Approximate values from a learned model for known or invented materials (not first-principles results)

hexagonal LaBr3 [P63/m]; ML-DFT-HSE06; electronic permittivity 4.1
F-43m InAs(110) on P-4m2 AlInAs2(100) [zincblende (110)]; ML-r2SCAN+rVV10 with HSE06 band edges; valence offset (film less substrate) 0.1 eV